formula; method; remark; result
(SiO₂)₀.₈₈₉(Al₂O₃)₀.₁₁₁ glass; ML-r²SCAN; a learned potential made the glass; estimated band gap (tail states included) 4.99 eV
TaPd2 on 6H-SiC(000-1); ML-r²SCAN; -; specific interface energy γ_i 1.55 J/m^2